# ML estimates for possibly hypothetical materials

[ML-r2SCAN] Ni2PrSi2 (I4/mmm): reflectance (450 nm) = 39.2 %
[ML-r2SCAN+rVV10] I4/mmm Mn3Ga(001) on R-3m Ca2PI(10-14): shortest distance across = 2.53 Å
[ML-r2SCAN+rVV10] AsIn3Se6 (R-3m): cohesive energy = 3.19 eV/atom
[ML-HSE06] CuGd3GeS7 (P6_3), (11-20) surface, from the bulk band edges: electron affinity = 2.24 eV
[ML-r2SCAN] Ba5Cu4 (P6_3/mcm): least unscreened plasma energy over polarisations = 1.91 eV
[ML-r2SCAN+U] FO4SSb (C2/c), evaluated at temperature T = 300 K: frequency below which heat is carried (90%) = 296 cm-1
[ML-r2SCAN] InPd4Sc5 (P4/mmm): least unscreened plasma energy over polarisations = 4.45 eV
[ML-HSE06 + spin-orbit coupling] Ga0.25In0.75As–Al0.75Ga0.25As0.5625Sb0.4375 heterointerface, strained to InP (001): estimated first layer's gap = 0.445 eV